According to ML-HSE06 hybrid DFT, Ba$_{3}$Y$_{2}$Ni$_{2}$PtO$_{10}$ in C2/m has a modulus of rigidity (G) of 57 GPa. At the ML-r2SCAN meta-GGA level, Ni$_{11}$GePt$_{4}$ in C2/m shows a modulus of rigidity (G) of 88 GPa. At the ML-r2SCAN+D4 level, AuGa$_{2}$Te$_{4}$ in R$\bar{3}$m shows a modulus of rigidity (G) of 12 GPa. At the ML-r2SCAN meta-GGA level, Y$_{3}$Si$_{6}$MoAs$_{2}$ in I$\bar{4}$ shows a modulus of rigidity (G) of 54 GPa. According to ML-r2SCAN+rVV10, HfNiSn in F$\bar{4}$3m has a modulus of rigidity (G) of 89 GPa. According to ML-r2SCAN meta-GGA, Sb2Cd5O8 in I4/mmm has a modulus of rigidity (G) of 37 GPa. At the ML-r2SCAN+rVV10 level, EuCd$_{3}$Sb$_{8}$Si$_{2}$Br$_{16}$ in P$\bar{3}$m1 shows a modulus of rigidity (G) of 8 GPa. According to ML-r2SCAN+U, Np$_{3}$AsP$_{2}$O$_{12}$ in P1 has a modulus of rigidity (G) of 42 GPa. According to ML-r2SCAN meta-GGA, Sc$_{3}$InTe$_{2}$ in Fddd has a modulus of rigidity (G) of 35 GPa. At the ML-r2SCAN meta-GGA level, ordered Sn$_{0.5}$Ge$_{0.5}$ in F$\bar{4}$3m shows a modulus of rigidity (G) of 36 GPa. At the ML-r2SCAN meta-GGA level, Ru$_{3}$OsP$_{4}$ in Pm shows a modulus of rigidity (G) of 110 GPa. According to ML-r2SCAN meta-GGA, YScTi$_{2}$MnAl$_{12}$ in I4/mmm has a modulus of rigidity (G) of 83 GPa.